Surrogate-model predictions

* baddeleyite (O2Zr), In-Be pair (In_Zr–Be_Zr): ML-estimated HSE06 pair binding energy for neutral pair from neutral constituents (isolated defects minus complex) 1.21 eV
* theta-Al2O3 (C2/m, monoclinic), Zn-W pair (Zn_Al–W_Al): ML-HSE06 pair binding energy for Fermi energy at the valence band edge (isolated defects minus complex) 0.12 eV
* AlN, C-Ga pair (C_i–Ga_Al): ML-predicted HSE06 pair binding energy for (Ga_Al-C_i)^+ from Ga_Al^0 + C_i^+ (isolated defects minus complex) 0.09 eV
* cubic In2O3, F-Ca pair (F_O–Ca_In): estimated HSE06 pair binding energy for (Ca_In-F_O)^0 from Ca_In^- + F_O^+ (isolated defects minus complex) 0.73 eV
* diamond-cubic Ge (Fd-3m), O on Ge's site next to Sn on Ge's site: surrogate HSE06 pair binding energy for (O_Ge-Sn_Ge)^0 from O_Ge^0 + Sn_Ge^0 (isolated defects minus complex) 0.65 eV
* A-La2O3, Ni-Ge pair (Ni_i–Ge_La): ML-estimated HSE06 pair binding energy for (Ge_La-Ni_i)^- from Ge_La^- + Ni_i^0 (isolated defects minus complex) 0.98 eV
* diamond cubic Si (Fd-3m), interstitial Cu next to interstitial Mn: ML-predicted HSE06 pair binding energy for Fermi energy at mid-gap (isolated defects minus complex) 0.15 eV
* wurtzite GaN (P63mc), La on Ga's site next to interstitial Na: estimated HSE06 pair binding energy for neutral pair from neutral constituents (isolated defects minus complex) 0.18 eV
* alpha-quartz GeO2, vacancy-C pair (V_O–C_O): ML-predicted HSE06 pair binding energy for (C_O-V_O)^+ from C_O^+ + V_O^0 (isolated defects minus complex) 1.86 eV
* CuAu-I ordered As2GaIn, Na-Ca pair (Na_Ga–Ca_In), atomically ordered alloy: estimated HSE06 pair binding energy for Fermi energy at the valence band edge (isolated defects minus complex) 0.29 eV
* low quartz (O2Si), Sr-N pair (Sr_Si–N_O): ML-estimated HSE06 pair binding energy for neutral pair from neutral constituents (isolated defects minus complex) 2.66 eV
* OZn, K-N pair (K_i–N_O): estimated HSE06 pair binding energy for (N_O-K_i)^4+ from N_O^3+ + K_i^+ (isolated defects minus complex) -1.07 eV
* bromellite (BeO), Ta-Lu pair (Ta_Be–Lu_Be): ML-predicted HSE06 pair binding energy for (Lu_Be-Ta_Be)^4+ from Lu_Be^+ + Ta_Be^3+ (isolated defects minus complex) -1.87 eV
* GaInO4Zn (P2/m, monoclinic), Ta-Mg pair (Ta_Zn–Mg_In), atomically ordered alloy: ML-predicted HSE06 pair binding energy for neutral pair from neutral constituents (isolated defects minus complex) 2.93 eV
* zinc-blende SZn (F-43m, cubic), Ta-Hf pair (Ta_Zn–Hf_Zn): estimated HSE06 pair binding energy for (Hf_Zn-Ta_Zn)^+ from Hf_Zn^0 + Ta_Zn^+ (isolated defects minus complex) 0.46 eV
* InP, Te-O pair (Te_P–O_P): estimated HSE06 pair binding energy for Fermi energy at mid-gap (isolated defects minus complex) -0.1 eV